Machine-learning estimates, not calculations

{"compound": "hexagonal beryllium(0001) on tetragonal ditantalum silicide (112)", "method": "estimated r2SCAN+rVV10", "work of separation [J/m²]": 3.52}
{"compound": "platinum(111) on diniobium carbide (01−11)", "method": "estimated r2SCAN+rVV10", "remark": "this method has passed no lab check, and failed one on pairs that react", "work of separation [J/m²]": 4.58}
{"compound": "cubic SrMg(100) on trigonal silicon ditelluride (01-11)", "method": "estimated r2SCAN+rVV10", "work of separation [J/m²]": 2.28}
{"compound": "I4/mmm TiAl3(112) on P63/mmc Nb2GaC(0001)", "method": "estimated r2SCAN+rVV10", "work of separation [J/m²]": 4.19}